These calculated values have been blurred a little, so none is exact

[approximate HSE06 hybrid DFT] 2H-AlN, aluminum-site beryllium paired with nitrogen-site carbon (Be_{Al}–C_{N}): binding energy of the complex (neutral pair from neutral constituents, energy cost of separating the pair) = 0.62 eV